* sodium lithium iridium oxide (Na3LiIrO5) (R-3c): ML-r²SCAN shear modulus 44.1 GPa
* monolayer SnO in contact with Al(100): ML-r²SCAN+rVV10 with HSE06 band edges (remark: this method failed a lab check) electron barrier 1.65 eV
* Ti2NbGeC (P-62m): ML-r²SCAN shear modulus 111 GPa
* amorphous W-doped HfO2 (11 cation % W): ML-r²SCAN with HSE06's shift (remark: a learned potential made the glass; this method failed a lab check) estimated Tauc gap 4.29 eV